# Properties predicted by machine learning for known or invented materials (not calculations)

ML-r²SCAN gives ordered K0.5Rb0.5LiZnSe2 (Cm, No. 8) an effective mass (holes) of 0.98 m0.
ML-r2SCAN+rVV10 predicts that Mg3O2S (Cc, No. 9) has an effective mass (holes) of 2.48 m0.
ML-r²SCAN gives TaCoLaBaO6 (Pmmn, No. 59) an effective mass (holes) of 7.6 m0.
ML-r²SCAN predicts that Ag8TiTe6 (P-4) has an effective mass (holes) of 0.77 m0.
ML-r²SCAN gives ordered Os2Ge0.5Si2.5 (P21212, No. 18) an effective mass (holes) of 0.69 m0.
ML-r²SCAN gives Cs3SiH7 (P4/mbm, No. 127) an effective mass (holes) of 1.19 m0.
ML-r2SCAN+rVV10 gives ZnWS4 (Cmm2, No. 35) an effective mass (holes) of 1.01 m0.
ML-r²SCAN gives ordered Rb0.5K1.5OsO3 (P-3, No. 147) an effective mass (holes) of 34 m0.
ML-r²SCAN gives CdBe3O4 (P3m1) an effective mass (holes) of 1.94 m0.
ML-r2SCAN+rVV10 predicts that tin ditelluride (SnTe2) (I-42d, No. 122) has an effective mass (holes) of 0.49 m0.
ML-r2SCAN+rVV10 predicts that SnRbS3 (P-1, No. 2) has an effective mass (holes) of 2.26 m0.
ML-r2SCAN+U gives AlCeCaGeO6 (R3, No. 146) an effective mass (holes) of 26.9 m0.
ML-r2SCAN+U predicts that MgVO5Bi (P-1, No. 2) has an effective mass (holes) of 2.84 m0.
ML-r2SCAN+rVV10 gives Nd3SbS6 (Cmc21, No. 36) an effective mass (holes) of 1.67 m0.
ML-r2SCAN+rVV10 predicts that InCuSi2As4 (I-4, No. 82) has an effective mass (holes) of 0.37 m0.
ML-r²SCAN predicts that Ta2Sn4Zn5O18 (R-3, No. 148) has an effective mass (holes) of 4.6 m0.
ML-r2SCAN+rVV10 gives C3H4N9O3Rb (P-1, No. 2) an effective mass (holes) of 14.5 m0.
an ML model of a calculation of effective masses (r2SCAN on HSE06's structure, without spin-orbit coupling) predicts that Tm2Te4O11 (C2/c) has an avg. mh* of 2.20 m0.
ML-r²SCAN gives Cs6AsPS4O4 (Pnma, No. 62) an effective mass (holes) of 12.2 m0.
ML-r2SCAN+rVV10 gives BaPb2(BO3)2 (P-3) an effective mass (holes) of 3.05 m0.
ML-r2SCAN+rVV10 predicts that C11H10BrN3O (Fm-3m, No. 225) has an effective mass (holes) of 7.4 m0.
ML-r2SCAN+U predicts that Ga2FeDy2O6 (C2/m, No. 12) has an effective mass (holes) of 9.6 m0.
an ML model of a calculation of effective masses (r2SCAN on HSE06's structure, without spin-orbit coupling) predicts that MgBaSe2 (P3121, No. 152) has an avg. mh* of 1.76 m0.
ML-r2SCAN+rVV10 gives MgSr3Se4 (I4/m, No. 87) an effective mass (holes) of 0.97 m0.
ML-r²SCAN gives Mg4SiS6 (Cc) an effective mass (holes) of 2.07 m0.
ML-r²SCAN gives ordered Li12BiBr4.5Cl4.5O3 (P-1, No. 2) an effective mass (holes) of 4.5 m0.
ML-r2SCAN+U+rVV10 predicts that Hg2MnTi2I2Br6 (Pm, No. 6) has an effective mass (holes) of 1.26 m0.
ML-r²SCAN predicts that HfLi4SiS6 (C2, No. 5) has an effective mass (holes) of 1.00 m0.
ML-r²SCAN predicts that MoNa3N3 (Cc, No. 9) has an effective mass (holes) of 4.9 m0.
ML-r²SCAN predicts that TlAsSe2O8 (P-3, No. 147) has an effective mass (holes) of 3.4 m0.
ML-r2SCAN+U predicts that AlMn2FrF10 (P4mm, No. 99) has an effective mass (holes) of 3.07 m0.
ML-r2SCAN+rVV10 predicts that AuN2 (P21/c, No. 14) has an effective mass (holes) of 0.55 m0.